Surrogate-model predictions

ML-DFT-HSE06 predicts that the O_Zr–Hf_Zr complex in baddeleyite (ZrO₂) has a binding energy (positive if they attract) (Hf_Zr(0) + O_Zr(-3) → Hf_Zr–O_Zr(-3)) of 0.2 eV.